Surrogate-model predictions

cubic CoAl(100) deposited on tetragonal Zr3Ge(100) by ML-r2SCAN+rVV10 => work of separation 5.2 J/m²
Be(0001) on Ti-ended Ti2SnC(0001) (211 MAX structure) by ML-r2SCAN+rVV10 (remark: this method has passed no lab check, and failed one on pairs that react) => work of separation 4.2 J/m²
Fddd TiSi2(111) on P4/mmm PdHg(110) by ML-r2SCAN+rVV10 => work of separation 2 J/m²
tetragonal CuAl2(110) deposited on bcc Li(110) by ML-r2SCAN+rVV10 => work of separation 1.9 J/m²
P6/mmm AlB2(0001) on P6322 Ni3N(10-11) by ML-r2SCAN+rVV10 => work of separation 4.6 J/m²
tetragonal Zr3Te(110) deposited on cubic CoGa(110) by ML-r2SCAN+rVV10 => work of separation 3.8 J/m²
face-centered cubic Ag(100) deposited on fcc Ac(111) by ML-r2SCAN+rVV10 => work of separation 2 J/m²
rhombohedral KBrO3(11-20) deposited on tetragonal AgGaS2(110) by ML-r2SCAN+rVV10 => work of separation 0.5 J/m²
tetragonal HfH2(101) deposited on orthorhombic V2B3(111) by ML-r2SCAN+rVV10 => work of separation 3.3 J/m²
NiAl(110) on HfSiO4(101) (zircon structure) by ML-r2SCAN+rVV10 (remark: this method failed a lab check: a work of adhesion's change between two substrates) => work of separation 1.2 J/m²
TiO2(112) [I41/amd] deposited on tetragonal CuBSe2(101) by ML-r2SCAN+rVV10 => work of separation 0.5 J/m²
WC-type ZrTe(10-11) deposited on hexagonal WB2(0001) by ML-r2SCAN+rVV10 => work of separation 3.5 J/m²
Pnma BaBr2(100) on R-3m BaTiF6(01-12) by ML-r2SCAN+rVV10 => work of separation 0.4 J/m²
orthorhombic CaTi2O4(001) deposited on hcp Er(0001) by ML-r2SCAN+rVV10 => work of separation 2.5 J/m²
orthorhombic PdSe2(001) deposited on tetragonal ZrO2(001) by ML-r2SCAN+rVV10 => work of separation 0.3 J/m²
cubic SrTl(111) deposited on rhombohedral Y2C(0001) by ML-r2SCAN+rVV10 => work of separation 1.7 J/m²
A15 Nb3Au(100) deposited on cubic Ta3Al2C(100) by ML-r2SCAN+rVV10 => work of separation 4.9 J/m²
rhombohedral KLaTe2(0001) deposited on cubic HfO2(111) by ML-r2SCAN+rVV10 => work of separation 0.2 J/m²
tetragonal CoGa3(001) deposited on L10 MnPt(001) by ML-r2SCAN+rVV10 => work of separation 3.5 J/m²
β-W(110) deposited on tetragonal TaP(001) by ML-r2SCAN+rVV10 => work of separation 5.2 J/m²
hexagonal Pt2Ge(10-11) deposited on cubic TiC(100) by ML-r2SCAN+rVV10 => work of separation 2.6 J/m²
B2 HoRh(100) deposited on cubic VN(100) by ML-r2SCAN+rVV10 => work of separation 2.8 J/m²
F-43m AlSb(110) on P63/mmc WSe2(0001) by ML-r2SCAN+rVV10 => work of separation 0.2 J/m²
Pm-3m CuAu3(111) on P63/mmc Pt2B(0001) by ML-r2SCAN+rVV10 => work of separation 3.5 J/m²
hexagonal LiO(10-12) deposited on tetragonal InGaSb2(100) [zincblende (110)] by ML-r2SCAN+rVV10 => work of separation 1.4 J/m²
P4132 Nb3Al2C(110) on Fd-3m C(110) by ML-r2SCAN+rVV10 (remark: this method failed a lab check: work of separation) => work of separation 4.3 J/m²
Pm-3m MgAg(100) on C2/c BiVO4(010) by ML-r2SCAN+rVV10 (remark: this method failed a lab check: work of separation) => work of separation 1.7 J/m²
cubic Ir(110) deposited on orthorhombic Ag3Sn(001) by ML-r2SCAN+rVV10 => work of separation 3.4 J/m²
trigonal Zr5Te6(11-20) deposited on monoclinic Ta2Se3(10-1) by ML-r2SCAN+rVV10 => work of separation 0.8 J/m²
Al(111) on YB2(10−11) (aluminium diboride structure) by ML-r2SCAN+rVV10 (remark: this method has passed no lab check, and failed one on pairs that react) => work of separation 2.4 J/m²
orthorhombic ZrTe5(010) deposited on α-Ta(110) by ML-r2SCAN+rVV10 => work of separation 1.9 J/m²
cubic MgAu(111) deposited on body-centered tetragonal In(110) by ML-r2SCAN+rVV10 => work of separation 1.6 J/m²